Properties predicted by machine learning for known or invented materials (not simulated directly)

Hf0.63Al0.2Ba0.17OxNy glass (N/(N+O) = 0.34) | ML-DFT-r2SCAN (remark: a learned potential made the glass) | static dielectric constant 17.3